A fitted model's guesses for known or invented materials.

[ML-r²SCAN+rVV10] ZnGa2SiSb4 (101) surface (space group No. 82): surface energy per unit area = 0.79 J m-2
[ML-DFT-r2SCAN] Sr4Zr3TiO12 (space group R3m), (10-14) surface: surface energy per unit area = 1.28 J m-2
[ML-DFT-r2SCAN] Zr5Pb3Sn (10-10) surface (space group No. 193): surface energy per unit area = 1.27 J m-2
[ML-DFT-r2SCAN] Ba2NbP3 (001) surface (space group No. 15): surface energy per unit area = 0.53 J m-2
[ML-DFT-r2SCAN] La2ZnTi2O8 (space group P-4m2), (001) surface: surface energy per unit area = 1.01 J m-2
[ML-DFT-r2SCAN] Hf2TaRh (201) surface (space group No. 123): surface energy per unit area = 2.20 J m-2
[ML-DFT-r2SCAN] Sc4HfGeO4(AsO4)4 (100) surface (space group No. 74): surface energy per unit area = 0.77 J m-2
[ML-DFT-r2SCAN] Ca2CdAs2 (space group P63mc), (11-23) surface: surface energy per unit area = 0.81 J m-2